ML-DFT (r2SCAN) predicts that cerium hafnium oxide (CeHf₇O₁₆) in Fmmm has a static k value of 25.4.
ML-r2SCANh gives CaMg3SnN4 in Cm a static k value of 14.2.